Crystal & Space group & Case & Method & Remark & Result \\
\hline
Ge$_{0.15625}$Si$_{0.84375}$/Hg$_{0.5}$Zn$_{0.5}$S$_{0.875}$Se$_{0.125}$ heterojunction on a (001) Si$_{0.21875}$Ge$_{0.78125}$ substrate & - & - & ML-HSE06 + SOC & this method failed a lab check & conduction band offset (Hg$_{0.5}$Zn$_{0.5}$S$_{0.875}$Se$_{0.125}$ relative to Si$_{0.84375}$Ge$_{0.15625}$) -0.24 eV \\
cubic FeCo & Pm-3m & one cobalt and one iron atom with their lattice sites swapped, charge: 0 & ML-r2SCAN meta-GGA & - & swap energy ΔE$_{swap}$ for two nearby atoms 0.65 eV \\
amorphous Si73Ta27 oxynitride with 36% N & - & - & ML-r2SCAN meta-GGA & a learned potential made the glass & estimated bandgap with tail states 2.37 eV \\
tellurium indium tin oxide glass (In/(Te+In+Sn) = 0.32, Sn/(Te+In+Sn) = 0.13) & - & - & ML-r2SCAN+rVV10 & a learned potential made the glass & volumetric mass density 5.94 g/cm3 \\
rhombohedral Y$_3$ScPt$_6$Se$_3$S$_9$ & R3 & - & ML-r2SCAN+rVV10 & - & electron effective mass 0.68 m0 \\
tetragonal SrAgMnSi$_2$ & I-4m2 & - & ML-r2SCAN meta-GGA & - & K$_0$ 75 GPa \\
orthorhombic Ac$_2$La$_{33}$Mn$_{12}$Al$_{31}$ & Pnnm & - & ML-r2SCAN meta-GGA & - & K$_0$ 51.0 GPa \\
orthorhombic FeZn$_3$Si$_2$ & Pbcn & one zinc and one silicon atom with their lattice sites swapped, charge: 0 & ML-r2SCAN meta-GGA & - & swap energy ΔE$_{swap}$ for two nearby atoms 0.29 eV \\
amorphous Ca45Hf43Al12 oxide & - & - & ML-r2SCAN with HSE06's shift & a learned potential made the glass; this method failed a lab check & estimated E$_g$ (Tauc) 5.55 eV \\
tetragonal Sc$_7$C$_2$Sb$_3$ & P4$_2$/mnm & - & ML-r2SCAN meta-GGA & - & electron-phonon resistivity at 300 K 75 μΩ·cm \\
Pm-3m TiRu(111) on I4/mmm Bi2O2Te(103) & - & - & ML-r2SCAN+rVV10 with HSE06 band edges & this method failed a lab check & E$_c$ − E$_F$ at the interface -0.45 eV \\
solid solution of germanium in copper at a temperature of 900 K & - & - & ML-r2SCAN meta-GGA & - & free energy change per solute atom on segregation from the bulk to grain boundaries -0.37 eV \\
silicon scandium aluminum magnesium oxide glass (Sc/(Si+Sc+Al+Mg) = 0.34, Al/(Si+Sc+Al+Mg) = 0.21, Mg/(Si+Sc+Al+Mg) = 0.04) & - & - & ML-r2SCAN meta-GGA & a learned potential made the glass & formation energy per atom (ΔE$_f$) -3.21 eV/atom \\
Ga$_{0.6875}$In$_{0.3125}$Sb/Ga$_{0.1875}$Al$_{0.8125}$Sb heterojunction on a (001) InAs substrate & - & - & ML-HSE06 + SOC & this method failed a lab check & valence band offset (In$_{0.3125}$Ga$_{0.6875}$Sb relative to Al$_{0.8125}$Ga$_{0.1875}$Sb) 0.47 eV \\
Sc2TiO5 & Pnma & neutral Ti vacancy, Ti-rich & ML-r2SCAN meta-GGA & - & ΔE$_f$ 13.72 eV \\
orthorhombic Zr$_3$ZnGe$_3$ (010) & Cmcm & - & ML-r2SCAN meta-GGA & - & surface energy γ 1.31 J/m2 \\
trigonal Si$_5$O(NbO$_4$)$_6$ & P-31c & neutral O monovacancy, μ_O at the O-rich limit & ML-r2SCAN meta-GGA & - & ΔE$_f$ 5.04 eV \\
monoclinic Na$_2$TlRhO$_4$ & P2/m & - & ML-G0W0 with spin-orbit coupling & - & estimated VBM–CBM gap 1.88 eV \\
Cs5GeAs3 & P-1 & N on As's site, in the growth that favours it most & ML-r2SCAN with HSE06 band edges & further charges may be stable & formation energy with the Fermi level at midgap 1.84 eV \\
zinc aluminum tin oxide glass (Al/(Zn+Al+Sn) = 0.19, Sn/(Zn+Al+Sn) = 0.13) & - & - & ML-r2SCAN meta-GGA & a learned potential made the glass & ε(0) 12.3 \\
trigonal HfZr$_3$Sn$_4$Ir$_4$ & P-3m1 & - & ML-r2SCAN meta-GGA & - & electron-phonon resistivity at 300 K 55 μΩ·cm \\
Sr5MgTe6 & Amm2 & - & ML-r2SCAN and r2SCAN+rVV10 & - & ε(0) 11.9 \\
InGa2As3 & Cmc21 & As vacancy, in the growth that favours it most & ML-r2SCAN+rVV10 with HSE06 band edges & further charges may be stable & formation energy with the Fermi level at midgap 2.04 eV \\
CoAl(110) on MoSi-ended W5Si3-type Mo$_5$Si$_3$(110) & - & - & ML-r2SCAN+rVV10 & this method failed a lab check & interfacial work of separation 4.09 J/m2 \\
monolayer SnS on HfSiS & - & - & ML-r2SCAN+rVV10 & - & rigid work of separation 0.35 J/m2 \\
trigonal Si$_3$TeS$_2$ & P3m1 & neutral Te monovacancy, μ_Te at the Te-rich limit & ML-r2SCAN meta-GGA & - & ΔE$_f$ 0.94 eV \\
monoclinic Ba$_2$Ni(BO$_3$)$_2$ & C2/m & - & ML-r2SCAN+U & without LO-TO splitting & ω$_{max}$(Γ) 1251 cm-1 \\
triclinic ZnNi$_2$Ti$_3$(PO$_4$)$_6$ & P1 & - & ML-HSE06 hybrid DFT & - & estimated VBM–CBM gap 4.05 eV \\
trigonal CuCrIrO$_6$ & P-31c & - & ML-r2SCAN+U & - & ΔH$_f$ -1.12 eV/atom \\
amorphous Si86B8Ba6 oxynitride with 31% N & - & - & ML-r2SCAN+rVV10 & a learned potential made the glass & volumetric mass density 2.70 g/cm3 \\
a-SiO$_2$/(P,Sr)O$_x$/a-HfO$_2$ (P:Sr = 75:25 in the interlayer) & - & - & ML-r2SCAN meta-GGA & a learned potential made the glass; this method failed a lab check; the HfO2 is largely crystalline & threshold voltage shift -0.615 V \\
hexagonal Sc$_3$Bi$_2$Te & P6$_3$/mmc & - & ML-r2SCAN meta-GGA & - & K$_0$ 64 GPa \\